These calculated values have been blurred a little, so none is exact

monoclinic HfO2, Ba on Hf's site next to a vacancy of O by approximate HSE06 (remark: at or just beyond a band edge in HSE06) => charge transition level (-3/-4) below the conduction band minimum 0.06 eV
diamond cubic Si, Au on Si's site next to Sn on Si's site by approximate HSE06 => depth of the +1/0 level below the CBM 1.19 eV
3C-SiC (F-43m), B on C's site next to B on C's site by approximate HSE06 (remark: at or just beyond a band edge in HSE06) => energy of the +4/+1 transition below the conduction band bottom 2.51 eV
2H-AlN, Li on Al's site next to Y on Al's site by approximate HSE06 (remark: the host may rearrange around Li_Al–Y_Al(+1)) => transition level below conduction band (+1/-1) 4.15 eV